CuV2F12 (P-1, triclinic) | ML-r²SCAN+rVV10 | predicted energy band gap 1.0 eV